Estimates for ideal, clean interfaces

surrogate r²SCAN+rVV10 run on Fm-3m TiN(100) on R-3 CaSnF6(11-20) (remark: this method failed a lab check: work of separation) finished: work of separation per unit area = 0.92 J/m2
surrogate r²SCAN+rVV10 run on Ni(001) on Al-ended Ti2AlN(0001) (211 MAX structure) (remark: this method has passed no lab check, and failed one on pairs that react) finished: interface separation energy = 4.83 J/m2
surrogate r²SCAN+rVV10 run on ZnSiAs2 (110) on Na2PtO2 (001) finished: work of separation per unit area = 0.4 J/m2
surrogate r²SCAN+rVV10 run on Pm-3m TmIn3(100) on I222 Ag2BaSnS4(001) (remark: this method failed a lab check: work of separation) finished: work of separation per unit area = 1.19 J/m2
surrogate r²SCAN+rVV10 run on SrTiO3 (110) on ZnTe (110) finished: work of separation per unit area = 0.41 J/m2
surrogate r²SCAN+rVV10 run on P63/mmc Mo2GaC(0001) on Pnma YAlO3(110) (remark: this method failed a lab check: work of separation) finished: work of separation per unit area = 1.83 J/m2
surrogate r²SCAN+rVV10 run on Fm-3m PbS(100) on R-3m KTbS2(0001) finished: work of separation per unit area = 0.25 J/m2
surrogate r²SCAN+rVV10 run on Ti5Te4 (110) on Tc (0001) finished: work of separation per unit area = 2.38 J/m2
surrogate r²SCAN+rVV10 run on AuZn (110) on TiO2 (110) (P4_2/mnm) (remark: this method failed a lab check: work of separation) finished: work of separation per unit area = 0.85 J/m2
surrogate r²SCAN+rVV10 run on Ru7B3 (10-10) on LaTe (100) finished: work of separation per unit area = 2.75 J/m2
surrogate r²SCAN+rVV10 run on V6Si5 (010) on Ta2C (01-11) finished: work of separation per unit area = 4.17 J/m2
surrogate r²SCAN+rVV10 run on MoSi2 (101) on Ga (100) finished: work of separation per unit area = 2.06 J/m2
surrogate r²SCAN+rVV10 run on NbPd3 (112) on AlInN2 (010) [wurtzite (10-10)] (remark: this method failed a lab check: work of separation) finished: work of separation per unit area = 3.41 J/m2
surrogate r²SCAN+rVV10 run on Ta (110) on CsH (100) (remark: this method failed a lab check: work of separation) finished: work of separation per unit area = 0.84 J/m2
surrogate r²SCAN+rVV10 run on Pm-3m LaSn3(111) on Fd-3m Ge(111) (remark: this method failed a lab check: work of separation) finished: work of separation per unit area = 1.79 J/m2
surrogate r²SCAN+rVV10 run on P213 RhSi(111) on P63mc GaN(0001)B (remark: this method failed a lab check: work of separation) finished: work of separation per unit area = 3.56 J/m2
surrogate r²SCAN+rVV10 run on MoSi2 (001) on BaNb7O9 (001) finished: work of separation per unit area = 1.37 J/m2
surrogate r²SCAN+rVV10 run on SrSn (001) on MgSiN2 (120) (remark: this method failed a lab check: work of separation) finished: work of separation per unit area = 1.36 J/m2
surrogate r²SCAN+rVV10 run on LaRh2 (110) on NiGe (101) finished: work of separation per unit area = 3.48 J/m2
surrogate r²SCAN+rVV10 run on La (001)/YF3 (111) (β-YF3 type) interface (remark: this method failed a lab check: a work of adhesion's change between two substrates) finished: interface separation energy = 0.9 J/m2
surrogate r²SCAN+rVV10 run on PaN (111) on VB (010) finished: work of separation per unit area = 4.3 J/m2
surrogate r²SCAN+rVV10 run on Pm-3m NiAl(111) on Fm-3m Ca(111) finished: work of separation per unit area = 2.86 J/m2
surrogate r²SCAN+rVV10 run on CaAg (001) on SiS2 (010) (remark: this method failed a lab check: work of separation) finished: work of separation per unit area = 0.4 J/m2
surrogate r²SCAN+rVV10 run on Ir (111)/SrMoO3 (110) (cubic perovskite type) interface (remark: this method has passed no lab check, and failed one on pairs that react) finished: interface separation energy = 2.3 J/m2